Task: estimate the ML-r²SCAN+rVV10 result for amorphous Si–Se–S (18 at.% Si, 78 at.% Se and 4 at.% S) (remark: a learned potential made the glass).
Answer: average distance between bonded atoms 2.305 Å

Task: estimate the ML-DFT (r2SCAN) result for cubic RhNi4Ti (F-43m).
Answer: S-wave velocity V_S 3.53 km s⁻¹